Estimates, from a fitted model

ML-estimated Debye temperature θ_D [K]:
Be2GeS4 | 450
PbFeSn | 210
SnPd<sub>3</sub>F<sub>8</sub> | 240
GdIn<sub>2</sub>Pd<sub>5</sub> | 240
LuGeSn | 250
CdCo3C | 420
YCo2B2N | 560
Cu<sub>4</sub>GaY | 340
CaCoO<sub>3</sub> | 530
Ir<sub>0.91</sub>S<sub>0.06</sub>Se<sub>1.94</sub> | 250
O<sub>5</sub>N<sub>4</sub> | 210
Al0.08Ga0.92Sb | 270
Zr<sub>2</sub>Ir<sub>0.9</sub>Rh<sub>0.1</sub> | 200
TbTi₂Ge₄ (I4/mmm) | 390
Mn<sub>2</sub>Ga<sub>6</sub>SiSe<sub>13</sub> | 230
Ba3Ge2P4 | 270
La<sub>5</sub>B<sub>3</sub> | 210
GdTc<sub>2</sub>Ni<sub>5</sub> | 340
CsGaBr<sub>4</sub> (Pnma, no. 62) | 110
Cu<sub>3</sub>N<sub>2</sub>O | 240
YRh<sub>4</sub>C<sub>9</sub>Sn<sub>3</sub> | 320
Ni<sub>2</sub>AlAg | 370
NbTlPd<sub>2</sub> | 160
Li<sub>0.3</sub>Nb<sub>0.9</sub>V<sub>0.1</sub>S<sub>2</sub> | 340
Nb<sub>0.9</sub>Ti<sub>0.1</sub> | 260
SrAs<sub>2</sub>C<sub>2</sub> | 210
Ba<sub>0.25</sub>Sr<sub>0.75</sub>C<sub>2</sub> | 240
Y<sub>4</sub>GeSe<sub>3</sub> | 310
Fe<sub>1.2</sub>P<sub>1.8</sub>Pt | 380
TiSiIr<sub>2</sub> | 320
Pd<sub>7</sub>Hf<sub>3</sub> | 270
CrRhSi | 470